Estimates for ideal, clean interfaces

## rhombohedral KSmS₂(0001) with a hexagonal LaSeF(10-12) overlayer
estimated r²SCAN+rVV10 results
work of separation: 0.39 J/m²

## monoclinic La₂Si₂O₇(011) with an A15 Nb₃Te(100) overlayer
estimated r²SCAN+rVV10 results
remark: this method failed a lab check: work of separation
work of separation: 1.45 J/m²

## tetragonal Ni₃P(110) with a hexagonal ZrB₂(10-11) overlayer
estimated r²SCAN+rVV10 results
work of separation: 3.12 J/m²

## trigonal PtSe₂(0001) with an orthorhombic PdSi(101) overlayer
estimated r²SCAN+rVV10 results
work of separation: 0.89 J/m²

## cubic V₃Sn(110) with a D0a Cu₃Al(100) overlayer
estimated r²SCAN+rVV10 results
work of separation: 4.09 J/m²

## antifluorite K₂Te(111) with a trigonal SrGeTeO₆(0001) overlayer
estimated r²SCAN+rVV10 results
work of separation: 1.03 J/m²

## monoclinic NbSe₃(10-1) with a trigonal ZrTe₂(0001) overlayer
estimated r²SCAN+rVV10 results
work of separation: 0.26 J/m²

## Pmmn Ag3Sn(021) on R-3m RbHoSe2(10-14)
estimated r²SCAN+rVV10 results
remark: this method failed a lab check: work of separation
work of separation: 0.75 J/m²

## Cmc21 WP2(021) on I4/mcm Zr2Si(211)
estimated r²SCAN+rVV10 results
work of separation: 3.04 J/m²

## Fm-3m Ir2P(100) on Cmcm ZrGe2(010)
estimated r²SCAN+rVV10 results
work of separation: 5.66 J/m²

## yellow TlI(010) with a tetragonal Ti₅Te₄(100) overlayer
estimated r²SCAN+rVV10 results
remark: this method failed a lab check: work of separation
work of separation: 0.25 J/m²

## monoclinic As₂Te₃(001) with a tetragonal Hf₃Te₂(001) overlayer
estimated r²SCAN+rVV10 results
remark: this method failed a lab check: work of separation
work of separation: 0.28 J/m²

## tetragonal TlInSe₂(211) with a hexagonal VB₂(10-12) overlayer
estimated r²SCAN+rVV10 results
remark: this method failed a lab check: work of separation
work of separation: 1.89 J/m²

## post-perovskite CaPtO₃(010) with a cubic Yb(111) overlayer
estimated r²SCAN+rVV10 results
remark: this method failed a lab check: work of separation
work of separation: 5.26 J/m²

## rhombohedral MnTiO₃(10-14) with a tetragonal CuAlS₂(110) overlayer
estimated r²SCAN+rVV10 results
work of separation: 1.23 J/m²

## cubic LuPd(111) with a cubic MgAg(110) overlayer
estimated r²SCAN+rVV10 results
work of separation: 2.15 J/m²